# A fitted model's guesses for known or invented materials (not calculations)

Compound & Theory & Remark & Hole barrier from the first layer into the second [eV] \\
\hline
interface of KTaO$_3$ with PbZrO$_3$, coherently strained to (001)-oriented SrHf$_{0.75}$Sn$_{0.25}$O$_3$ & an ML model of a dielectric-dependent hybrid + spin-orbit coupling & this method failed a lab check & -0.8 \\